Estimates only: a machine-learned model predicted what each named method would give, and no value below is a calculation or measurement. Some random noise has been added.

The predicted relaxed work of adhesion for Re(0001)/PdSi(011) with an amount of Cl equivalent to 0.38 ML between film and substrate (remark: not checked against measurements), using ML-DFT (r2SCAN), is 0.8 J/m².
We report the ML-r2SCAN+rVV10 relaxed separation energy per unit area for Nb-terminated NbB2(0001) covered first with H at an areal density of 5.5 nm^-2 and then with Sb(0001) (remark: this method has passed no lab check, and failed one on pairs that react) as 1.48 J/m².
Modelling Pd(001) deposited over a sheet density of 7.9e14 B atoms per cm² on polar orthorhombic hafnia-structured HfO2(210) (remark: not checked against measurements) with ML-DFT (r2SCAN), one finds that the relaxed work of separation (cost per unit area of detaching the film, with the impurity on the more favourable face) is 1.1 J/m².
For a system consisting of C on Si's site next to vanadium on Si's site in diamond cubic Si (Fd-3m), the ML-hybrid DFT (HSE06) pairing energy (isolated defects minus complex) for neutral pair from neutral constituents is 1.26 eV.
The ML-r2SCAN+rVV10 number for the relaxed work of separation (cost per unit area of detaching the film, with the impurity on the more favourable face) of Mo2N(001) covered first with Al at 11.1 atoms per nm² and then with CuPd(110) (remark: this method has passed no lab check, and failed one on pairs that react) is 3.52 J/m².
In ML-DFT (r2SCAN), the dopant segregation energy associated with As occupying one Si site sitting between the Nb2Se3 (relaxed from COD 2107255) film and the Si(110) surface (remark: an idealized interface) is -0.49 eV.
At the ML-hybrid DFT (HSE06) level, the association energy (positive means attraction) for neutral pair from neutral constituents for In on Y's site next to interstitial Ru in cubic Y2O3 (Ia-3) is 1.0 eV.
Checked the ML-DFT (r2SCAN) work of separation (relaxed, with the impurity staying on whichever surface gives the lower energy) for rock salt-structured TaN(001) covered first with B impurities at 6.2e14 cm⁻² and then with Ni(111) (remark: not checked against measurements) and got 3.4 J/m².
According to ML-hybrid DFT (HSE06), the binding energy (positive if they attract) (between neutral defects) for N on Si's site next to interstitial Ta in diamond cubic Si (Fd-3m) equals 2.1 eV.
The ML-DFT (r2SCAN) functional places the best-site segregation energy (interface minus semiconductor interior) for one Au atom in an interstitial position at the plane of contact between Ti3Cu4 and Si(110) (remark: an idealized interface) at -3.2 eV.
In ML-hybrid DFT (HSE06), the interstitial detachment energy (cost of moving the added interstitial far from the cluster, all species neutral) associated with the defect in α-Ge made by adding Au at an interstitial site to a monovacancy with two Se substituted in its first shell is about 3.65 eV.
